* Pb2SbF8 in Imm2, No. 44: ML-DFT-r2SCAN zero-point energy (ZPE) 39.7 meV per atom
* olivine-type Mg2GeS4: ML-DFT-r2SCAN zero-point energy (ZPE) 43.8 meV per atom
* Ca2Nb2O7 in Imma, No. 74: ML-DFT-r2SCAN zero-point energy (ZPE) 63.5 meV per atom
* ZnCdSi2As3P in C2: ML-DFT-r2SCAN zero-point energy (ZPE) 41.0 meV per atom